## NpRbCsO4 [I4mm]
ML-HSE06 results
high-frequency dielectric constant: 3.52

## amorphous Zr75Ti25 oxide
ML-r2SCAN+rVV10 results
remark: a learned potential made the glass
formation energy E_f: -3.59 eV per atom

## nickel diantimonide deposited on 6H-SiC(0001)
ML-r2SCAN with HSE06 band edges results
remark: this method failed a lab check
n-type SBH: 1.11 eV

## AlGe4Rh3C4N4 [P3m1], absolute temperature 300 K
ML-r2SCAN results
lattice thermal conductivity without isotope scattering: 105 W m-1 K-1